Estimates for ideal, clean interfaces

ML-predicted r²SCAN+rVV10 gives P4/mbm Hf3Ge2(100) on Pnma Co2Si(100) an interfacial work of separation of 5.62 J/m².

ML-predicted r²SCAN+rVV10 predicts that Bi(0001) on Si2N2O(110) (sinoite structure) (remark: this method failed its lab check) has an interfacial work of separation of 0.51 J/m².

ML-predicted r²SCAN+rVV10 gives the Pm-3m NiAl(111)/R-3m NaHoS2(0001) interface (remark: this method failed a lab check: work of separation) an interfacial work of separation of 1.14 J/m².

ML-predicted r²SCAN+rVV10 predicts that the Cmcm NbB(001)/P-3m1 BaMg2P2(10-11) interface (remark: this method failed a lab check: work of separation) has an interfacial work of separation of 1.99 J/m².

ML-predicted r²SCAN+rVV10 predicts that the P4/mmm FeNi(001)/P-6m2 MoP(0001) interface has an interfacial work of separation of 4.93 J/m².

ML-predicted r²SCAN+rVV10 gives the Fd-3m YIr2(110)/Pa-3 RuTe2(110) interface (remark: this method failed a lab check: work of separation) an interfacial work of separation of 2.75 J/m².

ML-predicted r²SCAN+rVV10 gives the Fm-3m VN(100)/P6_3/mmc NiSb(10-11) interface an interfacial work of separation of 2.17 J/m².

ML-predicted r²SCAN+rVV10 predicts that the Fm-3m Co2MnAl(100)/Fd-3m Si(100) interface (remark: this method failed a lab check: work of separation) has an interfacial work of separation of 4.34 J/m².

ML-predicted r²SCAN+rVV10 predicts that the P2_1/m Ir4Si5(001)/Cmcm CrB(010) interface has an interfacial work of separation of 4.64 J/m².

ML-predicted r²SCAN+rVV10 predicts that the P4_2/mnm ZnF2(110)/P6_222 CrSi2(10-10) interface has an interfacial work of separation of 1.35 J/m².

ML-predicted r²SCAN+rVV10 gives the Pmmn TaNi3(010)/F-43m ZnTe(110) interface (remark: this method failed a lab check: work of separation) an interfacial work of separation of 2.23 J/m².

ML-predicted r²SCAN+rVV10 gives P6/mmm LaGa2(10-12) on Pa-3 RuSe2(100) (remark: this method failed a lab check: work of separation) an interfacial work of separation of 1.9 J/m².

ML-predicted r²SCAN+rVV10 predicts that Fm-3m InTe(100) on P212121 BeO2H2(001) (remark: this method failed a lab check: work of separation) has an interfacial work of separation of 0.43 J/m².

ML-predicted r²SCAN+rVV10 gives R3m GeTe(11-20) on I4/mmm KrF2(101) an interfacial work of separation of 1.8 J/m².

ML-predicted r²SCAN+rVV10 predicts that the I4/m Nb21S8(110)/Cmcm Hf3AlN(001) interface has an interfacial work of separation of 4.39 J/m².

ML-predicted r²SCAN+rVV10 gives the Fm-3m NaBr(100)/Fd-3m ZnCr2O4(100) interface an interfacial work of separation of 0.84 J/m².